Compound & Symmetry & Theory & CBM effective mass [m_0] \\
\hline
Na2CoC2O6 & R-3 & ML-r2SCAN+rVV10 & 13 \\
Pd(NH3)4Br2·4NH3 & P21/c & ML-r2SCAN+rVV10 & 6 \\